{"compound": "SnZrBi2S6", "space_group": "Cmc2_1", "method": "ML-r²SCAN+rVV10", "enthalpy of formation [eV atom⁻¹]": -0.83}